Rough figures, taken from calculations and perturbed at random

Calculations on gold-vacancy-assisted migration of gold-site tungsten in Au (No. 225) (fcc) with approximate DFT (r2SCAN) yield a migration barrier (in all three dimensions) of 1.41 eV.
With approximate hybrid DFT (HSE06), we obtain for the Mg_{Hf}–H_{i} complex in m-HfO2 (remark: the host may rearrange around Mg_Hf–H_i(+1)) a transition level below conduction band (+1/-1) of 4.3 eV.
With approximate hybrid DFT (HSE06), we obtain for the Al_{Si}–C_{i} complex in diamond cubic Si (No. 227) (remark: Al_Si–C_i can rearrange into a lower defect) a binding energy (positive if they attract) (between neutral defects) of 1.04 eV.
With approximate hybrid DFT (HSE06), we obtain for the Cd_{Ga}–Zn_{Ga} complex in α-GaN a transition level above valence band (-1/-2) of 1.56 eV.
Calculations on interstitial nickel (Ni_{i}) diffusion in InP (No. 216) (zinc-blende, 1+ charge state, unpaired electrons: 1) with approximate DFT (r2SCAN) yield a migration barrier (in all three dimensions) of 0.28 eV.
Calculations on the As_{Te}–Vac_{Te} complex in zincblende CdTe with approximate hybrid DFT (HSE06) (remark: the host may rearrange around As_Te–v_Te(-1)) yield a transition level above valence band (+1/-1) of 1.8 eV.
With approximate hybrid DFT (HSE06), we obtain for F on O's site next to a vacancy of O in alpha-Al2O3 (R-3c) (remark: F_O–v_O(-2) has rearranged away from the named sites) a transition level above valence band (-1/-2) of 7.84 eV.
Calculations on P on Si's site next to Ti on Hf's site in HfSiO4 (I41/amd) with approximate hybrid DFT (HSE06) yield a transition level above valence band (-1/-2) of 6.55 eV.
Calculations on oxygen-vacancy-assisted migration of oxygen-site chlorine in Sc2O3 (No. 206) (bixbyite, 3+ charge state) with approximate hybrid DFT (HSE06) yield a migration barrier (in all three dimensions) of 1.8 eV.
Calculations on Nb on Zr's site next to interstitial H in monoclinic ZrO2 (P21/c) with approximate hybrid DFT (HSE06) yield a transition level above valence band (0/-1) of 4.03 eV.
With approximate hybrid DFT (HSE06), we obtain for the N_{i} defect in w-AlN a transition level above valence band (0/-1) of 2.34 eV.
Calculations on Se on As's site next to Si on Ga's site in zinc-blende GaAs (F-43m) with approximate hybrid DFT (HSE06) yield a binding energy (positive if they attract) (Se_As(+1) + Si_Ga(+1) + 2 e⁻ → Se_As–Si_Ga(0)) of -0.24 eV.
With approximate hybrid DFT (HSE06), we obtain for N on O's site next to Y on Ti's site in anatase TiO2 (I41/amd) a binding energy (positive if they attract) (between neutral defects) of 1.92 eV.
Calculations on Ni migration by the interstitial mechanism in YF3 (Pnma) (orthorhombic, charge 0) with approximate DFT (r2SCAN) yield a migration barrier (along [0 1 0]) of 1.23 eV.
With approximate DFT (r2SCAN), we obtain for zinc-vacancy-assisted migration of zinc-site calcium in ZnTe (No. 216) (zinc-blende, 2- charge state) a migration barrier (in all three dimensions) of 1.58 eV.
Calculations on Al on Si's site next to Ti on Si's site in β-Si3N4 (P63/m) with approximate hybrid DFT (HSE06) yield a binding energy (positive if they attract) (between neutral defects) of -0.01 eV.
With approximate hybrid DFT (HSE06), we obtain for the La_{Zr}–N_{O} complex in ordered Hf0.5Zr0.5O2 (No. 7) (an ordered alloy) a binding energy (positive if they attract) (between neutral defects) of 1.92 eV.
With approximate hybrid DFT (HSE06), we obtain for Y on Ca's site next to a vacancy of Ca in CaF2 (Fm-3m) (remark: the host may rearrange around Y_Ca–v_Ca(+1); the host may rearrange around v_Ca(+1); a lower state of v_Ca(+1) may be missing) a binding energy (positive if they attract) (Fermi level at the host's own trapped hole's level) of -0.18 eV.
With approximate hybrid DFT (HSE06), we obtain for silicon-vacancy-assisted migration of silicon-site nitrogen in SiC (No. 216) (3C, 1- charge state, unpaired electrons: 2) a migration barrier (in all three dimensions) of 6 eV.
Calculations on oxygen-vacancy-assisted migration of oxygen-site sulfur in Ga2O3 (No. 12) (β-phase, 2+ charge state) with approximate DFT (r2SCAN) yield a migration barrier (along [0 1 0]) of 1.83 eV.
With approximate hybrid DFT (HSE06), we obtain for the Ge_{Si}–K_{i} complex in α-quartz SiO2 (No. 154) (remark: the host may rearrange around Ge_Si–K_i(-1); the host may rearrange around K_i(-1)) a binding energy (positive if they attract) (Fermi level at the conduction band's bottom) of 2.43 eV.
With approximate hybrid DFT (HSE06), we obtain for a vacancy of W next to interstitial H in 2H-WSe2 (P63/mmc) a binding energy (positive if they attract) (v_W(-2) + H_i(+1) → v_W–H_i(-1)) of 1.08 eV.
Calculations on oxygen-vacancy-assisted migration of oxygen-site nitrogen in La2O3 (No. 164) (hexagonal, 1- charge state) with approximate hybrid DFT (HSE06) (remark: At the highest saddle the closed shell isn't the lowest electronic state) yield a migration barrier (within the (0 0 1) plane) of 2.57 eV.
Calculations on oxygen-vacancy-assisted migration of oxygen-site fluorine in GeO2 (No. 136) (rutile, 1+ charge state) with approximate DFT (r2SCAN) yield a migration barrier (in all three dimensions) of 3.36 eV.